# ML estimates for known or invented materials (not simulated directly)

Calculations on LaGdNi2B4C4 (Pbam, No. 55) with ML-DFT-r2SCAN yield a heat of formation of -0.44 eV per atom.